# Machine-learning estimates for real and hypothetical materials

1. Hg<sub>3</sub>Ga<sub>2</sub>Na<sub>4</sub>Te<sub>3</sub>Se<sub>5</sub>(11-2) (#12): ML-r2SCAN meta-GGA ionization potential 5.27 eV